| Formula | Theory | Remark | Barrier height ΦBn [eV] |
|---|---|---|---|
| single-layer α-In2Se3 (octahedral In down) in contact with Pd(111) | ML-r2SCAN+rVV10 with HSE06 band edges | this method failed a lab check | -0.2 |
| single-layer antimonene in contact with Pt(111) | ML-r2SCAN+rVV10 with HSE06 band edges | this method failed a lab check | 1.0 |
| monolayer HfS2 on Mo(111) | ML-r2SCAN+rVV10 with HSE06 band edges | this method failed a lab check | 0.4 |
| single-layer phosphorene in contact with ZrTe2 | ML-r2SCAN+rVV10 with HSE06 band edges | this method failed a lab check | 1.1 |
| single-layer MoSSe (Se side down) in contact with Nb(100) | ML-r2SCAN+rVV10 with HSE06 band edges | this method failed a lab check | 0.8 |
| single-layer SnO in contact with TiSe2 | ML-r2SCAN+rVV10 with HSE06 band edges | this method failed a lab check | 3.0 |
| single-layer Bi2Te3 in contact with NiAl(110) | ML-r2SCAN+rVV10 with HSE06 band edges | this method failed a lab check | -0.7 |
| single-layer PdSe2 in contact with Os(0001) | ML-r2SCAN+rVV10 with HSE06 band edges | this method failed a lab check | 1.1 |
| single-layer MoSi2N4 in contact with Ti3C2Cl2 | ML-r2SCAN+rVV10 with HSE06 band edges | this method failed a lab check | 1.2 |
| single-layer PtTe2 in contact with Pb(110) | ML-r2SCAN+rVV10 with HSE06 band edges | this method failed a lab check | 0.6 |
| single-layer α-In2Se3 (tetrahedral In down) in contact with Ru(0001) | ML-r2SCAN+rVV10 with HSE06 band edges | this method failed a lab check | 0.1 |
| monolayer PtTe2 on Re(10-10) | ML-r2SCAN+rVV10 with HSE06 band edges | this method failed a lab check | 1.1 |
| monolayer MoTe2 on 1T-TaSe2 | ML-r2SCAN+rVV10 with HSE06 band edges | this method failed a lab check | 1.1 |
| single-layer TiS3 in contact with Al(100) | ML-r2SCAN+rVV10 with HSE06 band edges | this method failed a lab check | 0.1 |
| single-layer ZrSe3 in contact with CoSi2(111) | ML-r2SCAN+rVV10 with HSE06 band edges | this method failed a lab check | 0.3 |
| single-layer HfSe2 in contact with Bi(0001) | ML-r2SCAN+rVV10 with HSE06 band edges | this method failed a lab check | 0.2 |